compound & functional & remark & estimated Tauc gap [eV] \\
\hline
As₆Te₉₄ glass & ML-r²SCAN with HSE06's shift & a learned potential made the glass; this method failed a lab check & 0.48 \\
amorphous Sb68Te24Ge8 & ML-r²SCAN with HSE06's shift & a learned potential made the glass; this method failed a lab check & 0.27 \\